# Machine-learning estimates (not first-principles results)

[ML-r2SCAN+rVV10] P21/m PbTi3O7 (001) with a C2/c MgGeO3 (11-1) overlayer (remark: this method failed a lab check): ideal work of separation = 1.4 J/m²
[ML-r2SCAN+rVV10] P63mc MgTe (10-10) with a Pm-3m AuZn (110) overlayer (remark: this method failed a lab check): ideal work of separation = 0.8 J/m²
[ML-r2SCAN+rVV10] Ia-3 Ho2O3 (100) with a Pna21 ZnSiN2 (010) overlayer (remark: this method failed a lab check): ideal work of separation = 1.6 J/m²
[ML-r2SCAN+rVV10] Pbam Ti9Se2 (010) with a Pm-3m Ba3SnO (100) overlayer (remark: this method failed a lab check): ideal work of separation = 1.5 J/m²